Task: estimate the ML-r2SCAN with HSE06 band edges result for Ba in contact with AlGaN₂(0001) (remark: this method failed a lab check).
Answer: barrier height Φ_Bn 0.6 eV